A fitted model's guesses for known or invented materials (not simulated directly).

Calculations on Hf2MoAu (space group P4/mmm, #123) with ML-DFT (r2SCAN) yield a solar energy absorption of an opaque layer of 44.5 %. Calculations on VMnGe4 (space group P6/mmm, #191) with ML-DFT (r2SCAN) yield a solar energy absorption of an opaque layer of 41.0 %. Calculations on Rh2YSb (space group P4/mmm, #123) with ML-DFT (r2SCAN) yield a solar energy absorption of an opaque layer of 45.1 %. Calculations on LaIr2Ba2 (space group P4/nmm) with ML-DFT (r2SCAN) yield a solar energy absorption of an opaque layer of 52.7 %. With ML-DFT (r2SCAN), we obtain for Ta2Mn (space group I4/mcm) a solar energy absorption of an opaque layer of 38.7 %. Calculations on SrZr3Sc2In2 (space group Amm2, #38) with ML-DFT (r2SCAN) yield a solar energy absorption of an opaque layer of 43.0 %. With ML-DFT (r2SCAN), we obtain for LaCu2In3 (space group I4/mmm) a solar energy absorption of an opaque layer of 37.3 %. Calculations on Ca3Cu4Si4 (space group P-3m1, #164) with ML-DFT (r2SCAN) yield a solar energy absorption of an opaque layer of 43.0 %. With ML-DFT (r2SCAN), we obtain for Ca6Zr6Sc8Mn16As3 (space group P-62m, #189) a solar energy absorption of an opaque layer of 47.0 %. Calculations on Mo2AsSb (space group Imm2) with ML-DFT (r2SCAN) yield a solar energy absorption of an opaque layer of 48.2 %. With ML-DFT (r2SCAN), we obtain for Ba2Zn9In2Cu10Rh7 (space group P-4m2, #115) a solar energy absorption of an opaque layer of 36.4 %. With ML-DFT (r2SCAN), we obtain for Rh5CuAl4 (space group P4/mmm, #123) a solar energy absorption of an opaque layer of 43.5 %. With ML-DFT (r2SCAN), we obtain for Co6Ni10P12Rh18O3 (space group Pm, #6) a solar energy absorption of an opaque layer of 43.2 %. Calculations on MgNbCoNi (space group F-43m, #216) with ML-DFT (r2SCAN) yield a solar energy absorption of an opaque layer of 43.8 %. Calculations on SrMg6Al2 (space group R-3m, #166) with ML-DFT (r2SCAN) yield a solar energy absorption of an opaque layer of 23.4 %. With ML-DFT (r2SCAN), we obtain for HfGa9 (space group C2/m, #12) a solar energy absorption of an opaque layer of 25.0 %. Calculations on TaIr4Au4 (space group I4/mmm, #139) with ML-DFT (r2SCAN) yield a solar energy absorption of an opaque layer of 34.0 %. Calculations on Ba5Ge4 (space group I422) with ML-DFT (r2SCAN) yield a solar energy absorption of an opaque layer of 58.3 %. Calculations on Hf5As4Te (space group C2/m, #12) with ML-DFT (r2SCAN) yield a solar energy absorption of an opaque layer of 47.5 %. Calculations on Ti5Ru2 (space group C2/m, #12) with ML-DFT (r2SCAN) yield a solar energy absorption of an opaque layer of 41.9 %. Calculations on Gd3Sc2Zn2Ag (space group R3m, #160) with ML-DFT (r2SCAN) yield a solar energy absorption of an opaque layer of 44.3 %. With ML-DFT (r2SCAN), we obtain for BaNdTlSnRh2 (space group P4/mmm) a solar energy absorption of an opaque layer of 48.6 %. With ML-DFT (r2SCAN), we obtain for LaPt3Cu2 (space group P6/mmm, #191) a solar energy absorption of an opaque layer of 39.0 %. With ML-DFT (r2SCAN), we obtain for MgZr4In4Ga8 (space group P-4m2, #115) a solar energy absorption of an opaque layer of 40.0 %. With ML-DFT (r2SCAN), we obtain for SrSc3Pd8 (space group R3m, #160) a solar energy absorption of an opaque layer of 38.1 %. With ML-DFT (r2SCAN), we obtain for Hf8Sc6MnCu6Pt6 (space group P2_1/c, #14) a solar energy absorption of an opaque layer of 43.9 %. With ML-r²SCAN+rVV10, we obtain for Sr3In6Bi2Sb8 (space group P6_3/mmc, #194) a solar energy absorption of an opaque layer of 53.7 %. Calculations on MgPt2Zn2 (space group P4/mbm, #127) with ML-DFT (r2SCAN) yield a solar energy absorption of an opaque layer of 35.9 %. Calculations on TiV4Ru5 (space group P4_122, #91) with ML-DFT (r2SCAN) yield a solar energy absorption of an opaque layer of 38.1 %. Calculations on SrZn2Ga6 (space group P4/mmm, #123) with ML-DFT (r2SCAN) yield a solar energy absorption of an opaque layer of 21.3 %. Calculations on Li6MgAl2 (space group R-3m, #166) with ML-DFT (r2SCAN) yield a solar energy absorption of an opaque layer of 36.4 %. Calculations on Ti4Ru3Cu (space group R-3m, #166) with ML-DFT (r2SCAN) yield a solar energy absorption of an opaque layer of 43.1 %.